Throughout this document, values are a machine-learned model's estimates of what the named functional would produce, not calculations or measurements. Some random noise has been added.

System: a single scandium interstitial at the interface that SiGe3(001) forms with amorphous SiO2 (remark: an idealized interface; a learned potential made the glass); functional: estimated r²SCAN; interface segregation energy: -4.05 eV.
As for the Br_Si–Alᵢ complex in zincblende SiGe (an ordered alloy), the binding energy (positive if they attract) (between neutral defects) with estimated HSE comes out at 2.66 eV.
At the estimated HSE level, the pairing energy (> 0 is attractive) for neutral defects for a C-for-Si substitution paired with a Fe interstitial (C$_{Si}$–Fe$_{i}$) in zinc-blende Si$_{0.5}$Ge$_{0.5}$ (ordered alloy) is 0.89 eV.
The predicted segregation energy (minimum dopant energy over interface sites minus its energy within the semiconductor) for phosphorus on a host lattice site at an interface site in the C49-TiSi2/SiGe(100) stack (remark: an idealized interface), using estimated r²SCAN, is -1.6 eV.
For the complex formed when interstitial carbon joins the vacancy-dopant cluster Al3V in Ge (remark: all defects neutral), we find the estimated HSE stepwise interstitial binding energy to be 5.89 eV.
For reference, the estimated HSE binding energy (positive if they attract) (between neutral defects) for a nearest-neighbor F(S)–Sc(i) pair in 2H-tungsten disulfide is about 1.1 eV.
If estimated HSE is used for the Li–Zr complex (Li_Ge–Zr_Si) in zinc-blende SiGe (ordered alloy), the resulting binding energy Eb (energy cost of separating the pair) for neutral pair from neutral constituents is about 3.0 eV.
Within the estimated HSE approximation, the binding energy (positive if they attract) (between neutral defects) for interstitial Ag next to interstitial Pt in α-quartz SiO2 (P3221) takes the value 1.7 eV.
